Estimated by a model fitted to DFT

4H-silicon carbide (No. 186), B-Mg pair (BC–MgC) by ML-HSE (remark: shallow levels aren't counted) -> transition level above valence band (0/-1) 1.39 eV
diamond cubic silicon (No. 227), Ag-Se pair (AgSi–SeSi) by estimated HSE -> binding energy (positive if they attract) (Fermi level at mid-gap) 1.91 eV
monoclinic hafnium oxide, Be-W pair (BeHf–WHf) by estimated HSE -> binding energy (positive if they attract) (Be_Hf(0) + W_Hf(+2) → Be_Hf–W_Hf(+2)) 0.54 eV
corundum alumina, N diffusing interstitially, charge state +1 by ML-r²SCAN -> migration barrier 2.58 eV
wurtzite aluminum nitride, Mn-Mn pair (Mn(Al)–Mn(i)) by estimated HSE -> binding energy (positive if they attract) (Mn_Al(0) + Mn_i(+1) → Mn_Al–Mn_i(+1)) 1.88 eV